Output of a DFT surrogate for materials that may not exist (not calculations):

| compound | space group | case | theory | result |
|---|---|---|---|---|
| SbPS₃ | #12 | - | ML-r2SCAN+rVV10 | shear modulus 13 GPa |
| YBiO₂Se | #36 | (100) face, from the bulk band edges | ML-HSE06 | ionization energy 5.4 eV |